Q: What does ML-HSE give for amorphous As83Mn17 oxynitride with 27% N (remark: a learned potential made the glass)?
A: The predicted bandgap with tail states is 3.2 eV.

Q: What does ML-HSEsol give for K2LiRhH6 (Fm-3m)?
A: The static dielectric constant κ is 8.

Task: estimate the ML-r2SCAN with HSE06 band edges result for a film of PtSn2 on AlAs(001) (remark: this method failed a lab check).
Answer: barrier height ΦBn 1.0 eV

Q: What does ML-r2SCAN with HSE06's shift give for melt-quenched amorphous TiO0.959N0.694 (remark: a learned potential made the glass; this method failed a lab check)?
A: The predicted Tauc gap energy ET is 2.9 eV.